Estimates for ideal, clean interfaces

When tetragonal AlGaAs2(001) [zincblende (100)]/cubic CaSe(100) is calculated with surrogate r2SCAN+rVV10, the ideal work of separation is 0.74 J m⁻².
When hexagonal SrPd5(0001)/cubic Fe3Si(100) is calculated with surrogate r2SCAN+rVV10, the ideal work of separation is 4.47 J m⁻².
When hexagonal InGaO3(11-20)/cubic ZnGa2O4(100) is calculated with surrogate r2SCAN+rVV10, the ideal work of separation is 2.45 J m⁻².
When Pnma ZrPtGe(001) on P42/nmc Nb4O5(201) is calculated with surrogate r2SCAN+rVV10, the ideal work of separation is 2.24 J m⁻².
We ran surrogate r2SCAN+rVV10 on cubic TiRu(110)/tetragonal SrNb4O6(001) and found that its ideal work of separation is 2.21 J m⁻².
When orthorhombic NiSb2(010)/monoclinic Nb6C5(11-1) is calculated with surrogate r2SCAN+rVV10, the ideal work of separation is 2.27 J m⁻².
When cubic SrPd2(110)/tetragonal CuInS2(110) is calculated with surrogate r2SCAN+rVV10 (remark: this method failed a lab check: work of separation), the ideal work of separation is 1.73 J m⁻².
When tetragonal Ga2AsP(112) [zincblende (110)]/cubic MgSc2S4(110) is calculated with surrogate r2SCAN+rVV10, the ideal work of separation is 0.7 J m⁻².
We ran surrogate r2SCAN+rVV10 on orthorhombic ThSe2(101)/cubic CsBr(110) and found that its ideal work of separation is 0.19 J m⁻².
We ran surrogate r2SCAN+rVV10 on hexagonal Co(10-11)/cubic ZrC(100) and found that its ideal work of separation is 3 J m⁻².
When TiSi2(010) [Fddd]/cubic YbPd(111) is calculated with surrogate r2SCAN+rVV10, the ideal work of separation is 3.14 J m⁻².
When orthorhombic CrB4(001)/orthorhombic Ca2Ge(001) is calculated with surrogate r2SCAN+rVV10 (remark: this method failed a lab check: work of separation), the ideal work of separation is 1.98 J m⁻².
We ran surrogate r2SCAN+rVV10 on rhombohedral RbLaS2(10-14)/trigonal BaSb2O6(11-20) and found that its ideal work of separation is 0.74 J m⁻².
When monoclinic Sr2Ru3O10(100)/hexagonal MoSe2(0001) is calculated with surrogate r2SCAN+rVV10 (remark: this method failed a lab check: work of separation), the ideal work of separation is 0.39 J m⁻².
When hexagonal MoC(11-20)/hexagonal K3As(0001) is calculated with surrogate r2SCAN+rVV10 (remark: this method failed a lab check: work of separation), the ideal work of separation is 1.3 J m⁻².
We ran surrogate r2SCAN+rVV10 on orthorhombic Cu3Sn(001)/tetragonal Mo2N(001) and found that its ideal work of separation is 2.53 J m⁻².